# Machine-learning estimates for real and hypothetical materials (not calculations)

We ran ML-r²SCAN+U on ZrGe2RuW2O12 (#102) and found that its elastic constant (C33) is 443 GPa.